# A fitted model's guesses for known or invented materials (not simulated directly)

We ran ML-DFT-r2SCAN on dinickel trioxide (Ni2O3) [P2/m] and found that its formation energy is -1.00 eV/atom. We ran ML-DFT-r2SCAN on the (10-10) surface plane of Nb5Si3P [P6_3/mcm] and found that its surface energy is 2.23 J/m2.